Estimated by a model fitted to DFT

GeO2, +2 state of the Mn interstitial, rutile; ML-r2SCAN; diffusion barrier: 0.56 eV
2H-MoS2 in P63/mmc, C substituting for S immediately neighbouring Be substituting for Mo; estimated HSE06; stabilization energy of the pair in Be_Mo(-1) + C_S(0) → Be_Mo–C_S(-1): 0.93 eV
wurtzite BeO, nearest-neighbour pair of one S atom in place of a host O atom and a vacant O site; ML-estimated HSE06; binding energy (positive if they attract) (Fermi level at the conduction band's bottom): 0.34 eV
4H-SiC in P63mc, No. 186, Ge incorporated on the C sublattice complexed with vanadium incorporated on the Si sublattice; ML-predicted HSE06 (remark: shallow levels aren't counted); ε(+/2+) − Ev: 0.08 eV
Hf0.5Zr0.5O2 in hafnia's polar orthorhombic form, with Hf and Zr in alternate (001) planes, one W atom in place of a host Zr atom with Ta on the Hf sublattice as its nearest neighbour; surrogate HSE06; binding energy, neutral complex from neutral partners: 0.28 eV
monoclinic HfO2 in P21/c, Cu_i defect paired with the Hf vacancy at nearest-neighbour distance; ML-HSE06; binding energy of the -2 complex: 4.4 eV
α-quartz SiO2 in P3221, Ca_Si-Zn_Si pair; surrogate HSE06; fixed-charge binding energy for Ca_Si(0) + Zn_Si(-1) → Ca_Si–Zn_Si(-1): 2.12 eV
wurtzite GaN, In_Ga-Ni_i pair; surrogate HSE06 (remark: shallow levels aren't counted); location of ε(+1/0) above the valence band edge: 1.82 eV
c-Si, Li_i-N_i pair; ML-estimated HSE06; complex binding energy, Li_i(+1) + N_i(-1) → Li_i–N_i(0): 1.37 eV
anatase TiO2 in I41/amd, Ga_Ti-Sb_Ti pair; surrogate HSE06 (remark: shallow levels aren't counted); transition level below conduction band (+1/0): 3 eV
zinc-blende GaAs, complex of germanium in place of one gallium atom and oxygen on the arsenic site; ML-estimated HSE06; binding energy (positive if they attract) (between neutral defects): 1.45 eV
diamond-cubic Ge in Fd-3m, extra Be atom between lattice sites and As at a site normally held by Ge on neighbouring sites; estimated HSE06; binding energy (attraction positive) for As_Ge(+1) + Be_i(0) → As_Ge–Be_i(+1): 0.42 eV
zinc-blende BAs, complex of Ge replacing a B atom and Sb replacing a B atom; surrogate HSE06 (remark: shallow levels aren't counted); +2/+1 level relative to the VBM: 0.98 eV
β-Ga2O3, nearest-neighbor pair of interstitial Ga and Ge on the Ga site; ML-predicted HSE06; binding energy of the pair in charge state +2: -0.15 eV
monoclinic ZrO2, O vacancy paired with the O vacancy; ML-predicted HSE06; binding energy (positive if they attract) (v_O(+1) + v_O(+1) → v_O–v_O(+2)): -0.07 eV
AlAs in F-43m, migration of interstitial Ge, zinc-blende, charge -2; ML-predicted r2SCAN; migration barrier: 1.16 eV